A fitted model's guesses for known or invented materials (not simulated directly)

Mn12NbVTe4 (manganese niobium vanadium telluride) in No. 166 by ML-r2SCAN meta-GGA => volume-normalized absorption cross section of a small nanosphere in water (400–700 nm) 13.4 μm²/μm³
Be2Sn intermetallic in No. 189 by ML-r2SCAN meta-GGA => volume-normalized absorption cross section of a small nanosphere in water (400–700 nm) 7.22 μm²/μm³
CaNa2Rh intermetallic in No. 194 by ML-r2SCAN meta-GGA => volume-normalized absorption cross section of a small nanosphere in water (400–700 nm) 28.5 μm²/μm³
Ca8RuAg2 in I23 by ML-r2SCAN meta-GGA => volume-normalized absorption cross section of a small nanosphere in water (400–700 nm) 41.5 μm²/μm³
Sr2Pd3In4Ga intermetallic in No. 115 by ML-r2SCAN meta-GGA => volume-normalized absorption cross section of a small nanosphere in water (400–700 nm) 30.4 μm²/μm³
P3As2Se2 in C2/m by ML-r²SCAN+rVV10 => volume-normalized absorption cross section of a small nanosphere in water (400–700 nm) 7.08 μm²/μm³
La4GePSe2 in No. 10 by ML-r²SCAN+rVV10 => volume-normalized absorption cross section of a small nanosphere in water (400–700 nm) 11.8 μm²/μm³
Mg3Pd4B (magnesium palladium boride) in No. 123 by ML-r2SCAN meta-GGA => volume-normalized absorption cross section of a small nanosphere in water (400–700 nm) 27.6 μm²/μm³